However they are worded, all statements below give machine-learned estimates of the named method's results, not calculations or measurements. Some random noise has been added.

System: the GdSi2 (ThSi2 type)/Ge(100) interface with the H_i defect (remark: an idealized interface); functional: surrogate r²SCAN; segregation energy (final minus initial energy as the dopant leaves the semiconductor interior for the best interface site): -1.7 eV.
For one N atom in place of a host Si atom at the interface between WSi2 and Si(100) (remark: an idealized interface), we find the surrogate r²SCAN interfacial segregation energy to be -1.49 eV.
Checked the surrogate r²SCAN segregation energy (best interface site versus semiconductor bulk, negative values favour pile-up) for substitutional Mg at the interface of Si(110) with an overlayer of VGe2 (remark: an idealized interface) and got -2.7 eV.
At the surrogate HSE level, the E_bind (positive = bound) for neutral defects for Na on Si's site next to Y on Ge's site in zinc-blende SiGe (F-43m, an ordered alloy) is about 3.00 eV.
Turning to an interface holding N at 1/2 monolayer coverage between Cu(111) and RuO2(110) (remark: not checked against measurements), the surrogate r²SCAN relaxed separation energy per unit area amounts to 0.6 J m⁻².
